# Learned estimates of DFT results for real and hypothetical materials (not calculations)

With ML-r2SCAN+U+rVV10, we obtain for F7INa2Ti(011) surface (P21/m, No. 11) an ionization potential (IP) of 6.82 eV. Calculations on the (10-10) surface of K3U2NpO9 (P-3m1) with ML-r2SCAN meta-GGA yield an ionization potential (IP) of 3.48 eV. Calculations on the (010) surface plane of strontium yttrium copper selenide (SrYCuSe3) (Cmcm, No. 63) with ML-r2SCAN+rVV10 yield an ionization potential (IP) of 3.03 eV. Calculations on the (10-11) surface plane of strontium silver telluride (SrAg2Te2) (P-3m1, No. 164) with ML-r2SCAN meta-GGA yield an ionization potential (IP) of 4.63 eV. With ML-r2SCAN meta-GGA, we obtain for the (10-10) surface plane of scandium tungsten molybdenum selenide (Sc18WMo2Se36) (P-3, No. 147) an ionization potential (IP) of 5.57 eV. Calculations on the (001) surface plane of TiWFe4Al2 intermetallic (I41/amd, No. 141) with ML-r2SCAN meta-GGA yield an ionization potential (IP) of 4.17 eV. Calculations on OS8Sr5(001) surface (P-42m, No. 111) with ML-r2SCAN meta-GGA yield an ionization potential (IP) of 4.88 eV. With ML-r2SCAN+rVV10, we obtain for the (010) surface plane of thallium chromium oxide (TlCr3O8) (C2/m, No. 12) an ionization potential (IP) of 6.94 eV.